Estimated by a model fitted to DFT

{"compound": "C54 titanium disilicide", "space_group": "No. 70", "system": "diffusion of Ti-site Sc via Ti vacancies", "method": "surrogate DFT (r2SCAN)", "migration barrier [eV]": 3.88}
{"compound": "germanium", "system": "complex of a substitutional Zn dopant and a H interstitial", "method": "surrogate hybrid DFT (HSE06)", "association energy (energy cost of separating the pair) for E_F at the CBM [eV]": 0.5}
{"compound": "zinc monoxide", "system": "complex of a Ge-for-Zn substitution and a Co interstitial", "method": "ML-predicted hybrid DFT (HSE06)", "remark": "shallow levels aren't counted", "(0/+1) charge transition level below the CBM [eV]": 0.05}
{"compound": "gallium monoarsenide", "system": "complex of a F-for-As substitution and an In-for-Ga substitution", "method": "ML-hybrid DFT (HSE06)", "association energy (energy cost of separating the pair) for E_F at the CBM [eV]": 0.62}